Source of all values: a machine-learned model estimating the named method's output, not calculations or measurements. Some random noise has been added.

In the case of the F–F complex (F$_{\mathrm{i}}$–F$_{\mathrm{i}}$) in indium monophosphide, the E$_{b}$ (neutral pair from neutral constituents, isolated defects minus complex) from estimated HSE06 is 0.66 eV.
Density functional theory with estimated HSE06 puts the defect binding energy (pair and separate parts all uncharged, positive means bound) for a defect pair in 1L MoSe2 with an added palladium atom on top of the layer next to a single fluorine atom replacing Se at 1.2 eV.
Based on estimated HSE06, the E<sub>bind</sub> (positive means attraction) for neutral defects for Ni on Si's site next to interstitial Al in zinc-blende SiGe (F-43m, an ordered alloy) is estimated at about 2.01 eV.
At the estimated r2SCAN+rVV10 level, the relaxed work of separation for CuZn (110) on Ni2Si (210) (Co2Si type) with 1.2e15 manganese atoms per square centimetre between them (remark: this method has passed no lab check, and failed one on pairs that react) is 3.4 J m⁻².
Density functional theory with estimated r²SCAN puts the interface segregation energy (referenced to the dopant inside the semiconductor, negative if the best interface site attracts it) for an extra tungsten atom between lattice sites at the junction of amorphous Hf0.7Al0.3O1.59N0.18 and SiGe (001) (remark: an idealized interface; a learned potential made the glass) at 0.33 eV.
For Ti (0001) on SnO2 (110) (rutile type) with 2/3 ML of chromium where the two meet (remark: not checked against measurements), the relaxed work of separation expected from estimated r²SCAN is 5.2 J m⁻².
Modelling a pair made of a B-on-Ge substitution and B in an interstitial position (B$_{Ge}$–B$_{i}$) in zinc blende GeSi (compositionally ordered alloy) with estimated HSE06, one finds that the association energy (isolated defects minus complex) for neutral defects is 2.1 eV.
We report the estimated HSE06 binding energy of the complex (positive means attraction) for neutral pair from neutral constituents for the Cu-O pair (Cu_{Si}–O_{i}) in silicon as 0.59 eV.
Estimated binding energy of the complex (neutral pair from neutral constituents, positive means attraction) for N at an interstitial site complexed with S replacing Ge in zinc-blende SiGe (compositionally ordered alloy) (estimated HSE06): 2.4 eV.
In the case of a lanthanum atom occupying a zinc lattice site adjacent to an interstitial aluminum atom (La_Zn–Al_i) in InGaZnO4 (P2/m, no. 10, ordered alloy structure), the binding energy (positive if they attract) (between neutral defects) from estimated HSE06 is about -0.57 eV.
With exchange and correlation described by estimated r²SCAN, the relaxed work of adhesion for Co (0001) bonded to TiC (110) (rock salt type) with a sheet density of 1.2e15 sulfur atoms per cm² in between (remark: not checked against measurements) is 1.8 J m⁻².
Based on estimated HSE06, the interstitial-to-cluster binding energy for diamond-cubic Ge (Fd-3m, no. 227) containing the sodium interstitial attached to a vacancy decorated with one As on adjacent substitutional sites (remark: all defects neutral) is estimated at about 1.52 eV.
For reference, the estimated HSE06 E_b (energy released on pairing) for neutral defects for Hf on Ge's site next to interstitial O in zinc-blende SiGe (F-43m, an ordered alloy) is 2.3 eV.
Density functional theory with estimated HSE06 puts the incremental binding energy (separate cluster and interstitial minus the combined complex, all neutral) for interstitial copper trapped by the vacancy-centred Al4V cluster in diamond cubic Si (Fd-3m) at 1.77 eV.
With exchange and correlation described by estimated r²SCAN, the interfacial work of separation (both surfaces relaxed, impurity retained by the one that binds it more strongly) for an overlayer of Co (0001) on Sr-terminated SrHfO3 (101) (orthorhombic perovskite type) with fluorine impurities at 3.0e14 cm⁻² at the buried interface (remark: not checked against measurements) is about 1.3 J m⁻².
In the case of one tellurium atom in place of a host Si atom at the TiAl3/Si (111) interface (remark: an idealized interface), the interfacial segregation energy from estimated r²SCAN is -2.3 eV.
The table lists the estimated r²SCAN relaxed interfacial work of separation for Ti-terminated Ti2AlN (0001) (211 MAX type) coated with Ta (110), with sulfur at 2/3 monolayer coverage at the boundary (remark: not checked against measurements) as 2.3 J m⁻².
